Estimates, from a fitted model

Columns: ML-estimated bulk modulus B [GPa]; ML-estimated Debye temperature Θ_D [K]; ML-estimated highest Raman-active frequency [cm-1]; ML-estimated thermal conductivity [W/(m K)]
CrOCl0.9I0.1 [Pmmn, No. 59], 29 322 641 8.0
Mo2AsN [P6_3/mmc, No. 194], 230 417 597 21.2
ZrSi2S6, 24 264 606 3.58
Ge0.25Si2.75N3.71O0.22, 210 875 1089 21.4
Cs2Ca3Nd2PbO8, 80 315 548 1.13
copper carbide Cu2C2, 100 404 1290 20.2
V2Al2Mg5Ge3O19, 120 606 949 2.82
FeBi(SO3)3, 42 315 1134 1.72